Neural-network predictions for known or invented materials (not calculations).

According to ML-DFT (r2SCAN), Pd3AgAu (space group C2/m, monoclinic) has a shear modulus of elasticity of 43.4 GPa.
At the ML-r2SCAN with HSE06 band edges level, a Ni2In3/BP(001) Schottky contact (remark: this method failed a lab check) shows a Schottky barrier to the conduction band of 1.26 eV.
According to ML-r2SCAN+rVV10 with HSE06 band edges, a cubic MgAu(100)/cubic BeS(100) Schottky contact (remark: this method failed a lab check) has a Schottky barrier to the conduction band of 1.45 eV.
At the ML-DFT (r2SCAN) level, Zr5GaSb2 (space group I4/mcm, tetragonal) shows an incompressibility of 120 GPa.
According to ML-HSE06+D3, Sb3AsTe6 (space group P21/m, monoclinic) has a predicted bandgap energy of 0.20 eV.
According to ML-r2SCAN+U, MnV3(PO4)6 (space group P1, triclinic) has a hole effective mass m_h* of 10.6 m₀.
According to ML-DFT (r2SCAN), Zr4AlFeSiRh (space group P-6m2) has a formation energy of -0.53 eV/atom.
At the ML-DFT (r2SCAN) level, Y3Sc3TiTe4Se6 (space group R3, rhombohedral) shows a shear modulus of elasticity of 27.4 GPa.
At the ML-r2SCAN+U+rVV10 level, Sn3VBr8 (space group Im-3m, cubic) shows a hole effective mass m_h* of 3.14 m₀.
According to ML-HSE06+SOC, the InGaAs (43.75% In)/GaAsSb (31.25% Sb) heterojunction, coherently strained to (001)-oriented GaAs (remark: this method failed a lab check) has a conduction band discontinuity ΔE_c (positive if higher in GaAs0.6875Sb0.3125) of 0.41 eV.
According to ML-r2SCAN+rVV10, single-layer GeSe contacted by Os(0001) has an unrelaxed work of adhesion of 2.48 J/m^2.
At the ML-r2SCAN+rVV10 level, the (12-2) face of BaScAuTe3 (space group P-1, triclinic) (from the bulk band edges) shows an ionisation energy of 4.28 eV.
According to ML-r2SCAN+rVV10, amorphous 78.5ZnO–10.5Al2O3–11ZrO2 (mol%) (remark: a learned potential made the glass) has a formation energy per atom (E_form) of -2.18 eV/atom.
According to ML-HSE06+SOC, the In0.25Ga0.75As0.75Sb0.25/GaAsP (18.75% P) heterojunction, coherently strained to (001)-oriented GaAs (remark: this method failed a lab check) has a conduction band discontinuity ΔE_c (positive if higher in GaAs0.8125P0.1875) of 0.26 eV.
At the ML-r2SCAN+rVV10 level, KMn2Tl2CdCl9 (space group P21/m, monoclinic) (at 300 K) shows an isotopically pure κ_ph of 0.42 W/mK.
According to ML-hybrid DFT (HSE06), Sc6C3S2 (space group C2/m) has a predicted bandgap energy of 0.00 eV.